ML-DFT (r2SCAN) predicts that largely disordered BeTa on top of a-HfSiO$_4$ (remark: a learned potential made the glass) has a W$_{sep}$ (unrelaxed) of 2.9 J m-2.

ML-r²SCAN with hybrid band edges predicts that amorphous Mg0.7Hf0.3O1.3 on 4H-SiC (remark: a learned potential made the glass; this method failed a lab check) has a ΔE$_c$ (insulator relative to the semiconductor) of 0.4 eV.

ML-hybrid DFT (HSE06) gives a-Y$_2$O$_3$-SiO$_2$-Al$_2$O$_3$-SrO (molar ratio 35:45.7:7.9:11.4) (remark: a learned potential made the glass) a predicted electronic band gap taking tail states into account of 5.5 eV.

ML-DFT (r2SCAN) gives a (10$\bar{1}$1)-oriented rhombohedral Ag$_6$FeLa$_{12}$ surface in #148 a work function of 2.8 eV.

ML-DFT (r2SCAN) predicts that a (100)-oriented tetragonal MgRh$_2$Sc surface in #123 has a surface formation energy of 2.0 J m-2.

ML-r²SCAN+rVV10 gives the Bi (0001)–ML BiOBr interface a W$_{ad}$ (unrelaxed) of 0.3 J m-2.

ML-r²SCAN+rVV10 with HSE06 band edges gives P63/mmc WB2(0001) on Pnma CaZrO3(010) (remark: this method failed a lab check) a Schottky barrier Φ$_n$ of 1.8 eV.

ML-DFT (r2SCAN) predicts that the HfOs/AlSb (001) interface has an energy per unit interface area of 1.0 J m-2.

ML-HSE06 + SOC predicts that the GaAs/Ga$_{0.25}$Al$_{0.75}$P heterojunction (substrate: AlP(001)) (remark: this method failed a lab check) has a ΔE$_c$ (second layer relative to the first layer) of -0.4 eV.

ML-r²SCAN+U predicts that monoclinic BBaFeK$_2$O$_{10}$P$_2$ in #15 has a bulk modulus of 65 GPa.

ML-r²SCAN+rVV10 gives a-GeO$_2$-SiO$_2$-P$_2$O$_5$ (molar ratio 77.6:20.4:2) (remark: a learned potential made the glass) a ΔE$_f$ of -2.0 eV per atom.

ML-hybrid DFT (HSE06) predicts that the point defect Mo$_{\mathrm{La}}$ in monoclinic La$_{18}$Mo$_4$O$_{41}$Zn$_2$ in #4 (remark: further charges may be stable) has a (0/-) level relative to the valence band maximum of 3.5 eV.